# Approximate values from a learned model for materials that may not exist (not first-principles results)

Calculations on ZnB2O4 (space group Pc) with ML-r2SCAN+rVV10 yield a predicted slope of Eg versus the natural logarithm of volume of -7.27 eV.
With ML-r2SCAN+rVV10, we obtain for C₁₀H₁₂N₂O₃S (space group P1̄, #2) a DOS effective mass m*_DOS (holes) of 8.1 m0.
Calculations on CaCoSn (space group P6̄m2, #187) with ML-r²SCAN (remark: probably metallic, and in good metals electrons carry most of the heat) yield an amorphous limit of the lattice thermal conductivity of 0.614 W m-1 K-1.
Calculations on Li₂BaBe₄O₆ (space group P4/ncc, #130) with ML-r²SCAN yield a phonon free energy Fph(200 K) of 86.3 meV/atom.
Calculations on TbHf₇Pd₄₉ (space group Pmmn, #59) with ML-r²SCAN yield a transverse elastic wave velocity vt of 2.25 km/s.
Calculations on HfAsPtAu₁₄ (space group P4₂/nmc, #137) with ML-r²SCAN yield a second-order elastic constant C12 of 136 GPa.
Calculations on Sb₂Te₂S (space group R3m, #160) with ML-r2SCAN+rVV10 and r2SCAN yield a magnitude of the hydrostatic piezoelectric strain constant of 17.39 pC/N.
With ML-r2SCAN+rVV10, we obtain for Fr₃KCl₄ (space group Cmc2₁, #36) a volumetric mass density of 4.25 g/cm³.